Estimated by a model fitted to DFT

IGZO (InGaZnO4) (P2/m), Si_{Zn}–Zr_{Zn} pair, ordered alloy structure / ML-estimated HSE / binding energy (positive if they attract) (Si_Zn(+2) + Zr_Zn(+2) + 2 e⁻ → Si_Zn–Zr_Zn(+2)): -0.68 eV
h-boron nitride (P6_3/mmc), V_{B}–Mn_{i} pair / ML-HSE / binding energy (positive if they attract) (between neutral defects): 8.11 eV
wurtzite AlN (P63mc), Ba on Al's site next to Ge on Al's site / ML-estimated HSE / binding energy (positive if they attract) (Ba_Al(+1) + Ge_Al(+1) → Ba_Al–Ge_Al(+2)): -0.07 eV
β-gallium oxide, O_{Ga}–Mn_{i} pair / ML-estimated HSE / binding energy (positive if they attract) (O_Ga(0) + Mn_i(+1) → O_Ga–Mn_i(+1)): 3.04 eV
rutile germanium dioxide, V_{O}–Co_{i} pair / surrogate HSE / binding energy (positive if they attract) (Fermi level at the valence band's top): -1.6 eV
diamond-cubic germanium (Fd-3m), Zn_{Ge}–O_{i} pair / ML-estimated HSE / binding energy (positive if they attract) (Zn_Ge(-2) + O_i(0) → Zn_Ge–O_i(-2)): 0.03 eV
baddeleyite-type hafnium oxide, complex of yttrium at the hafnium position and a vanadium interstitial / ML-predicted HSE / binding energy (positive if they attract) (Y_Hf(-1) + vanadium_i(+2) → Y_Hf–vanadium_i(+1)): 0.7 eV
A-type lanthanum oxide, C_{O}–V_{O} pair / ML-estimated HSE / binding energy (positive if they attract) (between neutral defects): 2.36 eV